Approximate values from a learned model for possibly hypothetical materials

crystal, space group, system, functional, remark, result
NdHoZr2O7, Imma, "C on O's site, in the growth that favours it most", ML-r2SCAN with HSE06 band edges, further charges may be stable, formation energy with Fermi level in mid gap 2.92 eV
Ca6GeO8, #225, "Ca antisite on the Ge site (Ca_Ge), under the most favorable growth conditions for the defect", ML-r2SCAN with HSE06 band edges, further charges may be stable, formation energy with Fermi level in mid gap 1.80 eV
MgAu2O3, #182, "Mg interstitial (Mg_i), under the most favorable growth conditions for the defect", ML-r2SCAN with HSE06 band edges, further charges may be stable, formation energy with Fermi level in mid gap 4.28 eV
gadolinium oxyorthosilicate, #62, "O interstitial (O_i), under the most favorable growth conditions for the defect", ML-r2SCAN with HSE06 band edges, further charges may be stable, formation energy with Fermi level in mid gap 1.36 eV
hafnium pyrophosphate, #2, "Hf interstitial (Hf_i), under the most favorable growth conditions for the defect", ML-r2SCAN with HSE06 band edges, further charges may be stable, formation energy with Fermi level in mid gap 4.64 eV
indium fluoride, #221, "F vacancy (V_F), under the most favorable growth conditions for the defect", ML-r2SCAN with HSE06 band edges, further charges may be stable, formation energy with Fermi level in mid gap -0.58 eV
SrRh2O4, Pnma, "Fe on Sr's site, in the growth that favours it most", ML-r2SCAN with HSE06 band edges, further charges may be stable, formation energy with Fermi level in mid gap 1.78 eV
AuInS2, P63/mmc, "In on Au's site, in the growth that favours it most", ML-r2SCAN with HSE06 band edges, further charges may be stable, formation energy with Fermi level in mid gap 1.39 eV
CsRb2Ho(PO4)2, #164, "Tb incorporated on the Ho sublattice (Tb_Ho), under the most favorable growth conditions for the defect", ML-r2SCAN with HSE06 band edges, further charges may be stable, formation energy with Fermi level in mid gap -0.17 eV
MgZn3Se4, #121, "Ni incorporated on the Mg sublattice (Ni_Mg), under the most favorable growth conditions for the defect", ML-r2SCAN with HSE06 band edges, further charges may be stable, formation energy with Fermi level in mid gap 0.45 eV
Lu2WO6, #13, "Zr incorporated on the Lu sublattice (Zr_Lu), under the most favorable growth conditions for the defect", ML-r2SCAN with HSE06 band edges, further charges may be stable, formation energy with Fermi level in mid gap -1.20 eV
Cu2SiSe3, #36, "Se antisite on the Si site (Se_Si), under the most favorable growth conditions for the defect", ML-r2SCAN with HSE06 band edges, further charges may be stable, formation energy with Fermi level in mid gap 2.40 eV
Ga2Si4O11, #2, N incorporated on the O sublattice (N_O), "an ML model of the study of a defect (r2SCAN, against HSE06's band edges)", further charges may be stable, "defect's formation energy in mid-gap, under the growth that favours it 2.32 eV"
strontium orthotellurate, #205, "Sr vacancy (V_Sr), under the most favorable growth conditions for the defect", ML-r2SCAN with HSE06 band edges, further charges may be stable, formation energy with Fermi level in mid gap 1.72 eV
NaCrTe2, #164, "interstitial Li (Li_i), under the most favorable growth conditions for the defect", ML-r2SCAN+rVV10 with HSE06 band edges, further charges may be stable, formation energy with Fermi level in mid gap 0.59 eV
InS, Pnnm, Hf on In's site, "an ML model of the study of a defect (r2SCAN, against HSE06's band edges)", further charges may be stable, "defect's formation energy in mid-gap, under the growth that favours it 1.64 eV"
KSr2AcSe4, #10, "interstitial H (H_i), under the most favorable growth conditions for the defect", ML-r2SCAN+rVV10 with HSE06 band edges, further charges may be stable, formation energy with Fermi level in mid gap 1.70 eV
InAl2Sb3, #9, "Sn incorporated on the Al sublattice (Sn_Al), under the most favorable growth conditions for the defect", ML-r2SCAN+rVV10 with HSE06 band edges, further charges may be stable, formation energy with Fermi level in mid gap 0.54 eV
Sc2TeSe2, #12, "Te vacancy (V_Te), under the most favorable growth conditions for the defect", ML-r2SCAN+rVV10 with HSE06 band edges, further charges may be stable, formation energy with Fermi level in mid gap 1.49 eV
AcCdAsSe, #119, "Se interstitial (Se_i), under the most favorable growth conditions for the defect", ML-r2SCAN+rVV10 with HSE06 band edges, further charges may be stable, formation energy with Fermi level in mid gap 1.89 eV
Ga3AlP4, #121, Mg incorporated on the Ga sublattice (Mg_Ga), "an ML model of the study of a defect (r2SCAN, against HSE06's band edges)", further charges may be stable, "defect's formation energy in mid-gap, under the growth that favours it 0.42 eV"
GeSiO4, #152, "interstitial Ru (Ru_i), under the most favorable growth conditions for the defect", ML-r2SCAN with HSE06 band edges, further charges may be stable, formation energy with Fermi level in mid gap 3.97 eV
Li2UMo2O10, #2, interstitial Na (Na_i), "an ML model of the study of a defect (r2SCAN, against HSE06's band edges)", further charges may be stable, "defect's formation energy in mid-gap, under the growth that favours it -0.29 eV"
Na4UO5, #87, "O vacancy (V_O), under the most favorable growth conditions for the defect", ML-r2SCAN with HSE06 band edges, further charges may be stable, formation energy with Fermi level in mid gap 0.60 eV
NaAtO2F2, #63, "Mg incorporated on the Na sublattice (Mg_Na), under the most favorable growth conditions for the defect", ML-r2SCAN with HSE06 band edges, further charges may be stable, formation energy with Fermi level in mid gap 0.98 eV
alpha-lanthanum sulfide, -, "La interstitial (La_i), under the most favorable growth conditions for the defect", ML-r2SCAN+rVV10 with HSE06 band edges, further charges may be stable, formation energy with Fermi level in mid gap 0.90 eV
strontium oxide, #225, "O interstitial (O_i), under the most favorable growth conditions for the defect", ML-r2SCAN with HSE06 band edges, further charges may be stable, formation energy with Fermi level in mid gap 1.77 eV
Ga4O3(BO3)2, C2/m, "F on O's site, in the growth that favours it most", ML-r2SCAN with HSE06 band edges, further charges may be stable, formation energy with Fermi level in mid gap -0.29 eV
CdZn4Te5, #156, F incorporated on the Te sublattice (F_Te), "an ML model of the study of a defect (r2SCAN+rVV10, against HSE06's band edges, with one trapped carrier's self-interaction removed)", further charges may be stable, "defect's formation energy in mid-gap, under the growth that favours it 1.53 eV"
Be4AlAsSe4, R3m, "Se on Be's site, in the growth that favours it most", ML-r2SCAN with HSE06 band edges, further charges may be stable, formation energy with Fermi level in mid gap 3.42 eV
CdBeSe2, #33, "Pr incorporated on the Cd sublattice (Pr_Cd), under the most favorable growth conditions for the defect", ML-r2SCAN with HSE06 band edges, further charges may be stable, formation energy with Fermi level in mid gap 1.28 eV
CaMg3SiN4, #88, "Al incorporated on the Si sublattice (Al_Si), under the most favorable growth conditions for the defect", ML-r2SCAN with HSE06 band edges, further charges may be stable, formation energy with Fermi level in mid gap 0.31 eV